Machine-learning estimates, not calculations

estimated r2SCAN gives Pd_C with a neighbouring V_C in charge state +1 in diamond an energy barrier for diffusion (excluding formation) of 8.52 eV.
ML-estimated r2SCAN predicts that interstitial N with charge -1 in bixbyite In2O3 has a migration enthalpy of 1.68 eV.
estimated r2SCAN gives the 0 state of Te on P moving with a neighbouring V_P in GaP (zinc-blende) a long-range migration barrier of 3.09 eV.
ML-estimated r2SCAN predicts that migration of interstitial Zr in TiO2 in I41/amd (anatase, charge +2) has a migration barrier of 1.49 eV.
surrogate r2SCAN predicts that Cu_Cd–V_Cd pair [-2] in CdTe (zinc-blende) has a migration barrier of 1.25 eV.
estimated HSE06 predicts that Zn(i) [0] in ZrO2 in P21/c (monoclinic) has a diffusion barrier of 2.12 eV.
estimated r2SCAN predicts that Pd interstitial in the 0 charge state in ZnSe (zinc-blende) has a rate-limiting migration barrier of 0.43 eV.
estimated r2SCAN gives the S interstitial in the -2 charge state in orthorhombic YF3 a kinetic barrier to long-range diffusion of 1.1 eV.
estimated r2SCAN gives Lu migration by the interstitial mechanism in SiC in P63mc (4H, charge +3) an activation energy for migration of 2.27 eV.
surrogate HSE06 gives migration of interstitial Cu in Y2O3 in Ia-3 (bixbyite, charge 0) a kinetic barrier to long-range diffusion of 0.82 eV.
estimated HSE06 predicts that As migration by the interstitial mechanism in HfO2 in P21/c (monoclinic, charge +1) has a migration barrier of 2.8 eV.